Surrogate-model predictions

ML-r²SCAN+rVV10 predicts that tetragonal ZrO$_{2}$(100)/c-BN(110) has a work of separation per unit area of 2.4 J m⁻².
ML-r²SCAN+rVV10 predicts that the Ta-terminated TaN(10$\bar{1}$2) (tungsten carbide type)/CuZn(110) interface (remark: this method has passed no lab check, and failed one on pairs that react) has an interface separation energy of 3.4 J m⁻².
ML-r²SCAN+rVV10 gives Fddd TiSi2(111) on Fm-3m CaTe(100) (remark: this method failed a lab check: work of separation) a work of separation per unit area of 0.5 J m⁻².
ML-r²SCAN+rVV10 gives Pm-3m ErMg(111) on Fm-3m Ca(111) a work of separation per unit area of 1.5 J m⁻².
ML-r²SCAN+rVV10 predicts that tetragonal Sn(110)/monoclinic Ta$_{6}$S(001) has a work of separation per unit area of 3.5 J m⁻².
ML-r²SCAN+rVV10 predicts that hexagonal Pt$_{2}$Ge(11$\bar{2}$1)/anti-ThCr2Si2-type Gd$_{2}$BiO$_{2}$(101) has a work of separation per unit area of 1.6 J m⁻².
ML-r²SCAN+rVV10 gives L12 VRh$_{3}$(100)/trigonal TiTe$_{2}$(0001) a work of separation per unit area of 2 J m⁻².
ML-r²SCAN+rVV10 predicts that fcc Co(100)/trigonal SrMg$_{2}$As$_{2}$(0001) (remark: this method failed a lab check: work of separation) has a work of separation per unit area of 1.4 J m⁻².
ML-r²SCAN+rVV10 predicts that brownmillerite Ba$_{2}$In$_{2}$O$_{5}$(100)/tetragonal AgAlSe$_{2}$(101) has a work of separation per unit area of 2.6 J m⁻².
ML-r²SCAN+rVV10 predicts that Nb(110) on CaWO4(112) (scheelite structure) (remark: this method failed a lab check: a work of adhesion's change between two substrates) has an interface separation energy of 1.5 J m⁻².
ML-r²SCAN+rVV10 gives Pnma HfSi(001) on Pnma Cr3C2(001) a work of separation per unit area of 3.8 J m⁻².
ML-r²SCAN+rVV10 predicts that tetragonal Pd$_{4}$Se(001)/A15 Nb$_{3}$Au(100) has a work of separation per unit area of 5 J m⁻².